Machine-learning estimates, not calculations

1. wurtzite AlN [P63mc], Mn on Al's site next to Sb on Al's site: surrogate HSE06 (remark: shallow levels aren't counted) (+3/+2) level measured from the valence band maximum 0.31 eV
2. YOF, interstitially diffusing W in charge state +2, rhombohedral: ML-r2SCAN long-range migration barrier 1.69 eV
3. zinc-blende AlAs, P-on-Al substitution adjacent to S occupying one As site: ML-estimated HSE06 (remark: shallow levels aren't counted) thermodynamic charge transition level (+3/+2) from the valence band 0.08 eV
4. bulk hexagonal BN, N monovacancy in the first coordination shell of substitutional Lu on the B site: ML-predicted HSE06 charge-conserving binding energy for Lu_B(+1) + v_N(+1) → Lu_B–v_N(+2) 2.68 eV